These calculated values have been blurred a little, so none is exact

| Compound | Space group | System | Method | Remark | Result |
|---|---|---|---|---|---|
| GaP | F-43m | In_Ga + V_Ga complex in the -3 charge state, zinc-blende | approximate r2SCAN | The r2SCAN search in 216 sites also met a path whose top is at only about 2.1 eV | migration energy (in all three dimensions) 2.58 eV |
| ZnS | - | vacancy-assisted Ca on Zn sites (with V_Zn), q = -2, zinc-blende | approximate r2SCAN | The r2SCAN search in 216 sites also met a path whose top is at only about 1.3 eV | migration barrier (in all three dimensions) 1.55 eV |
| ZrSiO4 | I41/amd | N migration by the vacancy mechanism, zircon-type, on O's site, paired with a vacancy of O, charge +1 | approximate HSE06 | In r2SCAN a form with the empty site further from the guest, or the host further rearranged, lies up to 0.5 eV below the lowest compact form; The r2SCAN search in 96 sites also met a path whose top is at only about 1.8 eV | diffusion barrier (along [1 0 0]) 2.6 eV |
| rutile SnO2 | - | Sn-site Hf with an adjacent Sn vacancy, q = -4 | approximate HSE06 | r2SCAN's barrier changed by -0.36 eV from the smaller supercell to the larger, so it may not be converged in the cell's size | migration barrier (along [0 0 1]) 3.53 eV |
| β-Si3N4 | - | Fe(i) in charge state +1, unpaired electrons: 3 | approximate HSE06 | - | activation energy for migration (along [0 0 1]) 0.67 eV |
| InP | F-43m | +1 state of interstitial W, zinc-blende, unpaired electrons: 1 | approximate r2SCAN | The search reached its limit of time before it had tried every likely hop, so a lower path is likelier than usual; If the spin changes on the way, to 3 unpaired electrons, the barrier in r2SCAN could be as low as 0.95 eV; If the spin changes on the way, to 3 unpaired electrons, the barrier in HSE06 could be as low as 0.78 eV | rate-limiting migration barrier (in all three dimensions) 1.02 eV |
| SiGe | F-43m | interstitially diffusing H in the -1 charge state, ordered zinc-blende | approximate HSE06 | - | migration barrier (in all three dimensions) 1.33 eV |
| LiTaO3 | R3c | Zn interstitial in the +2 charge state, rhombohedral | approximate r2SCAN | - | activation energy for migration (within the (0 0 1) plane) 1.32 eV |
| GaSb | - | mobile interstitial In with charge +1, zinc-blende | approximate HSE06 | - | rate-limiting migration barrier (in all three dimensions) 1.17 eV |
| CaF2 | Fm-3m | H_i in the -1 charge state, fluorite-type | approximate r2SCAN | - | energy barrier for diffusion (excluding formation) (in all three dimensions) 0.96 eV |
| SiC | F-43m | substitutional Se on the Si sublattice diffusing with a Si vacancy carrying total charge +1, 3C, unpaired electrons: 1 | approximate r2SCAN | - | activation energy for migration (in all three dimensions) 6.21 eV |
| In2O3 | Ia-3 | migration of interstitial bromine, bixbyite, charge -1 | approximate HSE06 | In r2SCAN a form with the displaced host atom further from the guest, or the host further rearranged, lies up to 0.3 eV below the lowest compact form | migration barrier (in all three dimensions) 1.9 eV |
| β-Ga2O3 | - | interstitial Ti atoms [+4] | approximate r2SCAN | - | rate-limiting migration barrier (along [0 0 1]) 1.23 eV |
| HfO2 | - | 0 state of S_O with a neighbouring V_O, monoclinic | approximate r2SCAN | - | migration barrier (within the (1 0 0) plane) 2.63 eV |
| rock-salt MgO | - | interstitial vanadium diffusion, charge state +2, unpaired electrons: 3 | approximate HSE06 | In r2SCAN a form with the displaced host atom further from the guest, or the host further rearranged, lies up to 0.2 eV below the lowest compact form | 3D migration barrier 1.45 eV |
| BN | - | Cl_i in charge state -1, zinc-blende | approximate r2SCAN | The final single points moved r2SCAN's barrier by +0.13 eV, so it depends on the k-points, or on which electronic state a run finds; At the highest saddle the closed shell isn't the lowest electronic state; If the spin changes on the way, to 2 unpaired electrons, the barrier in r2SCAN in the smaller cell could be as low as 2.69 eV | migration barrier (in all three dimensions) 2.16 eV |
| Ge | - | N substituting Ge and migrating via a Ge vacancy in the -1 charge state, diamond-cubic | approximate r2SCAN | At the lowest form or the saddle a carrier is only weakly bound, and spreads over much of the supercell | migration barrier (in all three dimensions) 2.58 eV |
| cuprite Cu2O | - | interstitially diffusing K with charge +1 | approximate HSE06 | - | migration barrier (in all three dimensions) 0.42 eV |
| ZrO2 | P42/nmc | interstitial Cu atoms with charge +1, tetragonal | approximate r2SCAN | r2SCAN's barrier changed by -1.79 eV from the smaller supercell to the larger, so it may not be converged in the cell's size; With this defect the whole of the smaller supercell can distort from the tetragonal structure, and fall in r2SCAN by 0.7 eV; The lowest form's or the saddle's largest moves, in the smaller cell and then in HSE06, add up to over 0.8 Å, so HSE06's value is less sure | migration barrier (in all three dimensions) 1.59 eV |
| Nb | Im-3m | Ru migration by the vacancy mechanism, bcc, on Nb's site, paired with a vacancy of Nb | approximate r2SCAN | - | kinetic barrier to long-range diffusion (in all three dimensions) 2.07 eV |
| hafnon, HfSiO4 | - | mobile interstitial Cu carrying total charge +1 | approximate r2SCAN | - | migration barrier (along [0 0 1]) 0.33 eV |
| rutile GeO2 | - | F in interstitial configuration carrying total charge +1 | approximate HSE06 | - | diffusion barrier (along [1 -1 0]) 1.86 eV |
| C | Fd-3m | nitrogen migration by the interstitial mechanism, diamond-cubic, charge 0, unpaired electrons: 1 | approximate r2SCAN | - | diffusion barrier (in all three dimensions) 2.05 eV |
| ZnO | - | interstitial Ti atom carrying total charge +4, wurtzite | approximate r2SCAN | In r2SCAN a form with the displaced host atom further from the guest, or the host further rearranged, lies up to 0.5 eV below the lowest compact form | diffusion barrier (within the (0 0 1) plane) 1.09 eV |
| ZnTe | - | interstitial Mn atom [+1], zinc-blende, unpaired electrons: 4 | approximate r2SCAN | - | activation energy for migration (in all three dimensions) 0.45 eV |
| YOF | R-3m | migration of interstitial Ta, rhombohedral, charge +2, unpaired electrons: 1 | approximate r2SCAN | In r2SCAN the search met a form with two or more host atoms on other elements' sites, 2.2 eV under the path's top | migration barrier (within the (0 0 1) plane) 4.09 eV |
| Si | Fd-3m | interstitial B diffusion, diamond-cubic, charge +1 | approximate HSE06 | - | migration energy (in all three dimensions) 0.75 eV |
| NiSi | - | Pd(Ni) diffusing via V(Ni), orthorhombic | approximate r2SCAN | - | migration barrier (in all three dimensions) 2.78 eV |
| Si2N2O | Cmc21 | Pd in interstitial configuration in the +1 charge state, orthorhombic, unpaired electrons: 1 | approximate r2SCAN | - | migration energy (along [0 0 1]) 0.01 eV |
| La2O3 | - | substitutional Cl on the O sublattice diffusing with a O vacancy [+1], hexagonal | approximate HSE06 | If the spin changes on the way, to 2 unpaired electrons, the barrier in r2SCAN could be as low as 2.40 eV; If the spin changes on the way, to 2 unpaired electrons, the barrier in HSE06 could be as low as 2.57 eV | kinetic barrier to long-range diffusion (within the (0 0 1) plane) 2.31 eV |
| anatase TiO2 | - | interstitially diffusing Co, q = +3, unpaired electrons: 2 | approximate r2SCAN | - | long-range migration barrier (in all three dimensions) 0.67 eV |
| litharge-type SnO | - | vacancy-mediated S_O (V_O partner), q = 0 | approximate HSE06 | The lowest form's or the saddle's largest moves, in the smaller cell and then in HSE06, add up to over 0.8 Å, so HSE06's value is less sure | rate-limiting migration barrier (within the (0 0 1) plane) 1.3 eV |